Surrogate-model predictions

formula, space group, case, functional, result
silicon, -, complex of As in place of one Si atom and Cl at a Si site, surrogate HSE06, complex binding energy with E_F at the valence band's top -0.18 eV
HfO2, Pca21, first-neighbour pair formed by Se on the O sublattice and Zr occupying one Hf site, ML-estimated HSE06, pair binding energy for a Fermi level at the host's own trapped hole's level -0.17 eV
w-AlN, -, Mn on Al's site next to a vacancy of Al, ML-predicted HSE06, "complex binding energy, Mn_Al(0) + v_Al(-1) → Mn_Al–v_Al(-1) 0.83 eV"
"Hf0.5Zr0.5O2 in hafnia's polar orthorhombic form, with Hf and Zr in alternate (001) planes", -, Ta_Hf-W_Hf complex, ML-HSE06, binding energy (positive if they attract) (Ta_Hf(-2) + W_Hf(-3) → Ta_Hf–W_Hf(-5)) 0.05 eV
monoclinic ZrO2, P21/c, nearest-neighbour configuration of substitutional S on the O site and Be at a site normally held by Zr, estimated HSE06, Fermi-level-dependent binding energy at the conduction band's bottom 1.42 eV
sinoite (Si2N2O), -, Mg on Si's site next to N on O's site, ML-estimated HSE06, binding energy when E_F lies at the conduction band's bottom -1.94 eV
monoclinic Ga2O3, -, one Mn atom in an interstitial position next to Sn at a site normally held by Ga, ML-predicted HSE06, binding energy (positive if they attract) (Sn_Ga(+1) + Mn_i(+3) → Sn_Ga–Mn_i(+4)) -1.26 eV
"crystalline InGaZnO4, with Ga and Zn ordered in rows", -, Sc-on-Ga substitution paired with substitutional Ca on the In site at nearest-neighbour distance, surrogate HSE06, stabilization energy of the pair in Ca_In(0) + Sc_Ga(0) → Ca_In–Sc_Ga(0) 0.01 eV
C, Fd-3m, Cu at an interstitial site next to Pt substituting for C, surrogate HSE06, complex binding energy with E_F at the conduction band's bottom 1.88 eV
zinc-blende SiC, -, Ca_C-Ti_Si pair, ML-predicted HSE06, stabilization energy of the pair in Ca_C(+1) + Ti_Si(0) → Ca_C–Ti_Si(+1) 1.07 eV
rutile SnO2, -, complex of Sb replacing a Sn atom and a C_i interstitial, ML-estimated HSE06, binding energy associated with Sb_Sn(+1) + C_i(+2) → Sb_Sn–C_i(+3) -0.43 eV
wurtzite GaN, -, nearest-neighbor pair of a Ga_i interstitial and carbon replacing a gallium atom, estimated HSE06, fixed-charge binding energy for C_Ga(+1) + Ga_i(+1) + 2 e⁻ → C_Ga–Ga_i(0) 4.29 eV